Learned estimates of DFT results for known or invented materials:

Compound & Space group & Method & Remark & Estimated smallest same-k valence-to-conduction gap with SOC [eV] \\
\hline
cesium protactinium nitride (CsPaN₂) & No. 166 & ML-r2SCAN meta-GGA & - & 1.82 \\
I₄LaOsSe₁₀ & No. 15 & ML-HSE06 hybrid DFT & - & 1.19 \\
NaAuBr₄·2H₂O & No. 62 & ML-GW (G0W0@r2SCAN) & - & 3.00 \\
SrCa7As16O48 & P-31m & ML-HSE06 hybrid DFT & - & 5.07 \\
RbPSeSn2 & Immm & ML-r2SCAN+rVV10 & - & 0.52 \\
Cs₂MnSb₂Se₄Te₂ & No. 194 & ML-r2SCAN+rVV10 & - & 0.86 \\
rubidium holmium tin oxide (Rb₂Ho₂SnO₆) & No. 111 & ML-HSE06 hybrid DFT & 4f levels left out & 4.54 \\
YAlSe3 & R3m & ML-GW (G0W0@HSE06) & - & 2.37 \\
Al₂ClI₂P & No. 122 & ML-HSE06 hybrid DFT & - & 3.27 \\
P8H7CuON3 & P-1 & ML-HSE06 hybrid DFT & - & 2.47 \\
KLiHfCl6 & P-31c & ML-HSE06 hybrid DFT & - & 5.76 \\
Ge₂Na₄Se₆Yb & No. 5 & ML-r2SCAN+rVV10 & - & 0.18 \\
Ho₃O₇Sb & No. 63 & ML-HSE06 hybrid DFT & 4f levels left out & 5.02 \\
cesium cadmium aluminum fluoride (CsCdAlF₆) & No. 74 & ML-r2SCAN meta-GGA & - & 5.49 \\
In2SiTe4 & I-4 & ML-r2SCAN+rVV10 & - & 1.15 \\
Fr3(HSO4)(SO4) & Cm & ML-r2SCAN meta-GGA & - & 5.34 \\
HgGeS & P3m1 & ML-HSE06 hybrid DFT & - & 1.61 \\
rubidium cadmium beryllium fluoride (Rb₂Cd₂Be₃F₁₂) & No. 198 & ML-r2SCAN meta-GGA & - & 5.98 \\
calcium tantalum nitride (Ca₂TaN₃) & No. 15 & ML-r2SCAN meta-GGA & - & 2.25 \\
FrH₂O₃PSe & No. 8 & ML-HSE06 hybrid DFT & - & 4.78 \\
yttrium gold fluoride (YAuF₆) & No. 67 & ML-r2SCAN meta-GGA & - & 2.61 \\
Cd₆Cl₆IRbSb₂ & No. 2 & ML-r2SCAN+rVV10 & - & 1.63 \\
Na6UO6 & R-3 & ML-HSE06 hybrid DFT & - & 3.84 \\
calcium magnesium vanadium selenide (CaMgVSe₃) & No. 2 & ML-HSE06 hybrid DFT & - & 2.55 \\
Cd₂H₁₈I₄N₂S₁₄ & No. 2 & ML-HSE06 hybrid DFT & - & 3.36 \\
BrCl₃PbRb₂ & No. 107 & ML-HSE06 hybrid DFT & - & 2.48 \\
B₄Br₃NTl & No. 1 & ML-r2SCAN+rVV10 & - & 2.46 \\
C₈Cl₈F₆MnN₄Sb & No. 2 & ML-HSE06 hybrid DFT & - & 2.51 \\
AgLi₈Na₃Rb₄Te₈ & No. 99 & ML-HSE06 hybrid DFT & - & 2.27 \\
Rb2MgThTe4 & P2/m & ML-r2SCAN+rVV10 & - & 1.46 \\
Li₃NbO₄ (lithium orthoniobate) & No. 13 & ML-HSE06 hybrid DFT & - & 5.57 \\
rubidium cesium fluoride (Rb₄CsF₅) & No. 87 & ML-HSE06 hybrid DFT & - & 7.59 \\